Surrogate-model predictions

| crystal | symmetry | system | functional | migration barrier [eV] |
|---|---|---|---|---|
| cubic TiN (titanium nitride) | No. 225 | interstitial He diffusion, rock-salt | ML-predicted r²SCAN | 0.82 |
| cubic In2O3 (indium(III) oxide) | No. 206 | migration of the N_O–Va_O pair, bixbyite, charge state -1 | surrogate r²SCAN | 2.32 |
| ZnSe | F-43m | As migration by the vacancy mechanism, zinc-blende, on Se's site, paired with a vacancy of Se, charge +1 | surrogate HSE06 | 1.69 |
| SnO2 | P42/mnm | vanadium migration by the interstitial mechanism, rutile, charge +2 | ML-estimated r²SCAN | 0.97 |